monoclinic ZrSbGe4 (C2/m) by ML-r²SCAN+rVV10 => bulk modulus K 84 GPa
triclinic Ga2O2CCl5 (010) surface (P-1) by ML-r²SCAN+rVV10 => ionization potential 7.84 eV
monoclinic La2Ti3N6 (C2/m) by ML-r2SCAN meta-GGA => static dielectric constant ε_0 132
amorphous HfO2 with a crystalline IrC metal gate by ML-r2SCAN meta-GGA (remark: a learned potential made the glass; this method failed a lab check) => effective workfunction Φ_eff 4.65 eV
bilayer ZrSSe by ML-r²SCAN+rVV10 (remark: this method failed a lab check) => work of adhesion (W_ad) 0.279 J/m^2
rhombohedral GaCdSbSe (R3m), Cr_Ga center by ML-r²SCAN+rVV10 with HSE06 band edges (remark: further charges may be stable) => (+1/0) level relative to the valence band maximum 0.09 eV
BaPtCrO6 (P312) by ML-HSE06 hybrid DFT => estimated electronic band gap 1.34 eV
monoclinic AlScFe2Se4 (C2/c) by ML-r2SCAN meta-GGA => ΔH_f -0.86 eV/atom
orthorhombic V3SrO9 (C2221) by ML-r²SCAN+U+rVV10 => bulk modulus K 31.8 GPa
tetragonal Ni2Al2ScYS8 (P4122) by ML-r²SCAN+rVV10 => estimated electronic band gap 1.03 eV
ZrTiN2 (P4/mmm) by ML-r2SCAN meta-GGA => estimated electronic band gap 0.00 eV
hexagonal ZnS(10-10) [4H polytype]/hexagonal CdS(10-10) by ML-r²SCAN+rVV10 with HSE06 band edges => valence band discontinuity ΔE_v (positive if higher in ZnS) -0.05 eV